ML-r2SCAN with HSE06's shift predicts that Ge0.66Bi0.25Al0.09O1.83 glass (remark: a learned potential made the glass; this method failed a lab check) has a predicted Tauc gap energy E_T of 4.41 eV. ML-r2SCAN+U gives monoclinic Mg6Tl3Os2RhO18 (Cc) a m_h* of 6.8 m_e. ML-DFT-HSE06 predicts that the Li interstitial (Li_i) in orthorhombic Y2Se3 (Fddd) (remark: further charges may be stable) has a (0/+) thermodynamic transition level above the valence band edge of 2.07 eV. ML-r2SCAN with HSE06's shift gives SiAlOxNy glass (Si:Al = 94:6, O:N = 90:10) (remark: a learned potential made the glass; this method failed a lab check) a predicted Tauc gap energy E_T of 6.54 eV. ML-DFT-r2SCAN predicts that a neutral La vacancy defect (Vac_La) in orthorhombic LaNbMo (Pnma) (La-rich) has a ΔE_f of 2.61 eV. ML-DD-RSH-CAM gives an O vacancy defect (Vac_O) in triclinic Mg2ZrO4 (P1) (remark: further charges may be stable) a (0/+) thermodynamic transition level above the valence band edge of 5.42 eV. ML-DFT-r2SCAN predicts that monoclinic Ca5Al2Sn5 (C2/m) has a shear modulus of elasticity of 24.0 GPa. ML-r2SCAN+rVV10 gives In0.76Hf0.17Si0.07O1.62 glass (remark: a learned potential made the glass) an energy of formation ΔE_f of -2.24 eV/atom. ML-r2SCAN+rVV10 predicts that F-43m BN(110) on Pmn21 Cu2CdSiSe4(110) (remark: this method failed a lab check) has an interface separation energy of 0.32 J m⁻². ML-r2SCAN+rVV10 gives monoclinic VCu3P2 (P2) an incompressibility of 146 GPa. ML-r2SCAN with HSE06 band edges predicts that an O vacancy defect (Vac_O) in orthorhombic Ca2NbO4Br (Pbcm) (remark: further charges may be stable) has a (0/+) thermodynamic transition level above the valence band edge of 3.57 eV. ML-RPBE predicts that the (11-20) surface of Mg3Pd3Ga (R-3m) has a DFT (RPBE) adsorption energy for N* of 0.63 eV. ML-r2SCAN+rVV10 gives cubic Ca3ZnTe4 (P-43m) a conduction-band effective mass of 0.34 m_e. ML-r2SCAN+rVV10 gives C15H12O7 (P-1) a ΔH_f of -0.38 eV/atom. ML-r2SCAN+rVV10 predicts that monoclinic TaCoSe4 (C2/m) has a ΔH_f of -0.64 eV/atom. ML-r2SCAN+rVV10 predicts that P-3m1 Sc2C(0001) on P-62m CaAgAs(10-10) (remark: this method failed a lab check) has an interface separation energy of 2.43 J m⁻².